The following values are all machine-learning estimates of the named functional's results, rather than calculations or measurements. Some random noise has been added.

We consider a film of Cu(111) on Si-ended X1 oxyorthosilicate-type La2SiO5(010) with 4.0e14 atoms/cm² of C at the interface (remark: not checked against measurements), for which the surrogate r2SCAN interfacial work of separation (both surfaces relaxed, impurity retained by the one that binds it more strongly) is 0.63 J/m2.
For the relaxed film-substrate work of separation for a film of Ta(110) on Al-ended 211 MAX-type Ti2AlN(0001) with 2.6 atoms/nm² of S at the interface (remark: this method has passed no lab check, and failed one on pairs that react), the surrogate r2SCAN+rVV10 value is 2.7 J/m².
The relaxed work of separation (impurity left on the energetically preferred surface) obtained with surrogate r2SCAN for zircon-type ScPO4(100) coated with Mo(110), with a sheet density of 2.6e14 Zr atoms per cm² at the boundary (remark: not checked against measurements) is about 0.6 J/m2.
Question: For an overlayer of K(110) on Si-ended La2SiO5(010) (X1 oxyorthosilicate structure) with Cl at an areal density of 9.7 nm^-2 at the buried interface (remark: this method failed a lab check: a work of adhesion's change between two substrates), what is the separation energy per unit area (after relaxation, impurity kept on the side that minimizes the energy) in surrogate r2SCAN+rVV10? Answer: 0.5 J/m².
Note on K(110) on MoC(10-11) (tungsten carbide structure) with 5.0 atoms of F per square nanometre where the two meet (remark: this method has passed no lab check, and failed one on pairs that react): relaxed work of separation with surrogate r2SCAN+rVV10 is about 0.8 J/m2.
Result for the Sb(0001)/Mo-ended cubic perovskite-type SrMoO3(001) stack with 2.4e14 atoms/cm² of O between the layers (remark: not checked against measurements), surrogate r2SCAN level, relaxed adhesion energy (work per area to split the interface, minimized over which surface keeps the impurity): about 0.45 J/m2.
The value we adopt for the surrogate r2SCAN relaxed work of adhesion of an overlayer of W(110) on rock salt-type NbN(110) with 12.2 H atoms per square nanometre at the buried interface (remark: not checked against measurements) is 2.19 J/m2.
Using surrogate r2SCAN+rVV10, we find that the relaxed separation work (lower of the values for leaving the impurity on the film or on the substrate) for Cu(111) bonded to baddeleyite-type HfO2(-111) with O at an areal density of 10.3 nm^-2 in between (remark: this method failed a lab check: a work of adhesion's change between two substrates) is 1.21 J/m².
For Bi(0001) in contact with rock salt-type VC(001) across an interface containing Zr at a dose of 1.9e14 cm^-2 (remark: this method has passed no lab check, and failed one on pairs that react), the relaxed film-substrate work of separation at the surrogate r2SCAN+rVV10 level of theory is about 1.00 J/m2.
Here the work of separation (relaxed, with the impurity staying on whichever surface gives the lower energy) for the Cr(110)/N-ended Ti3AlN(001) (antiperovskite structure) interface after the addition of Cr at a dose of 3.0e14 cm^-2 (remark: not checked against measurements) is given by surrogate r2SCAN as 4.02 J/m2.
The entry for the W(110)/S-ended Ti2SC(0001) (211 MAX structure) stack with S impurities at 9.0e14 cm⁻² between the layers (remark: not checked against measurements) records the surrogate r2SCAN relaxed work of separation (cost per unit area of detaching the film, with the impurity on the more favourable face) as 0.1 J/m2.
For the relaxed separation energy per unit area for Mo(110) on BaO-ended cubic perovskite-type BaTiO3(001) with 3.2 Ti atoms per square nanometre trapped beneath the film (remark: not checked against measurements), the surrogate r2SCAN value is 1.2 J/m².
If you need the work of separation for La(001)/La2O3(0001) (A-type sesquioxide structure) with B at a dose of 7.5e14 cm^-2 between film and substrate (remark: this method failed a lab check: a work of adhesion's change between two substrates), surrogate r2SCAN+rVV10 gives 1.0 J/m2.
Method: surrogate r2SCAN; property: separation energy per unit area (after relaxation, impurity kept on the side that minimizes the energy); structure: Ag(111) on Sr2TiO4(001) (K2NiF4 structure) with Si impurities at 1.0e15 cm⁻² between them (remark: not checked against measurements); value: 1.0 J/m².
Note that the surrogate r2SCAN+rVV10 impurity-modified work of separation for the Cr(110)/CrB-type NbB(111) interface with 9.7e14 Cr atoms per square centimetre (remark: this method has passed no lab check, and failed one on pairs that react) is about 4.02 J/m².
